Machine-learning estimates, not calculations

Crystal	Functional	Remark	Result
Ti5Si4 (001) (P41212)/ThP (100) (Fm-3m)	ML-predicted r²SCAN+rVV10	-	work per unit area to separate the interface into two free surfaces 1.91 J m⁻²
Fe3Al (100) (Fm-3m)/Pt2B (10-10) (P63/mmc)	ML-predicted r²SCAN+rVV10	-	work per unit area to separate the interface into two free surfaces 4.4 J m⁻²
Ta (110) (Im-3m)/HfZrO4 (001) (P-1) [baddeleyite (001)]	ML-predicted r²SCAN+rVV10	this method failed a lab check: work of separation	work per unit area to separate the interface into two free surfaces 2.57 J m⁻²
Ir (001) in contact with orthorhombic perovskite-type CaTiO3 (100)	ML-predicted r²SCAN+rVV10	this method failed a lab check: a work of adhesion's change between two substrates	reversible work per unit area to separate the interface into two free surfaces 1.7 J m⁻²
CuAl2 (101) (I4/mcm)/NbN (10-12) (P-6m2)	ML-predicted r²SCAN+rVV10	-	work per unit area to separate the interface into two free surfaces 3.29 J m⁻²
C2/m NbTe2(20-1) on Fm-3m CdF2(111)	ML-predicted r²SCAN+rVV10	this method failed a lab check: work of separation	work per unit area to separate the interface into two free surfaces 0.4 J m⁻²
TiB2 (10-11) (P6/mmm)/NbB (111) (Cmcm)	ML-predicted r²SCAN+rVV10	-	work per unit area to separate the interface into two free surfaces 5.13 J m⁻²
Bi2S3 (100) (Pnma)/YPtSb (110) (F-43m)	ML-predicted r²SCAN+rVV10	-	work per unit area to separate the interface into two free surfaces 0.98 J m⁻²
I-4 Zr3Te(100) on Fm-3m Co2MnSi(110)	ML-predicted r²SCAN+rVV10	-	work per unit area to separate the interface into two free surfaces 3.15 J m⁻²
LaZn5 (0001) (P6/mmm)/Ba3Nb2O8 (0001) (R-3m)	ML-predicted r²SCAN+rVV10	this method failed a lab check: work of separation	work per unit area to separate the interface into two free surfaces 0.38 J m⁻²
VNi3 (112) (I4/mmm)/ZrSi2 (010) (Cmcm)	ML-predicted r²SCAN+rVV10	-	work per unit area to separate the interface into two free surfaces 4.86 J m⁻²
CoAl (110) in contact with CrB-type NbB (010)	ML-predicted r²SCAN+rVV10	this method has passed no lab check, and failed one on pairs that react	reversible work per unit area to separate the interface into two free surfaces 4.23 J m⁻²
Fm-3m Cu(111) on Fddd TiGe2(001)	ML-predicted r²SCAN+rVV10	-	work per unit area to separate the interface into two free surfaces 2.92 J m⁻²
GaF3 (01-12) (R-3c)/Ba2OTe (001) (P4/nmm)	ML-predicted r²SCAN+rVV10	-	work per unit area to separate the interface into two free surfaces 0.52 J m⁻²
Ag (001) in contact with fluorite-type PbF2 (111)	ML-predicted r²SCAN+rVV10	this method failed a lab check: a work of adhesion's change between two substrates	reversible work per unit area to separate the interface into two free surfaces 0.58 J m⁻²
Ti3Al (0001) (P63/mmc)/Au (111) (Fm-3m)	ML-predicted r²SCAN+rVV10	-	work per unit area to separate the interface into two free surfaces 4.08 J m⁻²
HoRh (111) (Pm-3m)/Li (111) (Im-3m)	ML-predicted r²SCAN+rVV10	-	work per unit area to separate the interface into two free surfaces 2.2 J m⁻²
Pm-3m SrTl(110) on P63/mcm Mn5Ge3(10-10)	ML-predicted r²SCAN+rVV10	-	work per unit area to separate the interface into two free surfaces 1.7 J m⁻²
MoGe2 (100) (Pnma)/ScTe (10-10) (P63/mmc)	ML-predicted r²SCAN+rVV10	-	work per unit area to separate the interface into two free surfaces 1.06 J m⁻²
Zr2N2S (0001) (P63/mmc)/HfS2 (0001) (P-3m1)	ML-predicted r²SCAN+rVV10	-	work per unit area to separate the interface into two free surfaces 0.65 J m⁻²
Ni5Ge3 (100) (C2)/GaSe (0001) (P63/mmc)	ML-predicted r²SCAN+rVV10	this method failed a lab check: work of separation	work per unit area to separate the interface into two free surfaces 0.72 J m⁻²
AuZn (111) (Pm-3m)/NiSb (10-11) (P63/mmc)	ML-predicted r²SCAN+rVV10	-	work per unit area to separate the interface into two free surfaces 2.37 J m⁻²
PrMg (100) (Pm-3m)/V (100) (Im-3m)	ML-predicted r²SCAN+rVV10	-	work per unit area to separate the interface into two free surfaces 2.66 J m⁻²
TaSb2 (20-1) (C2/m)/BaMoO3 (100) (Pm-3m)	ML-predicted r²SCAN+rVV10	-	work per unit area to separate the interface into two free surfaces 1.15 J m⁻²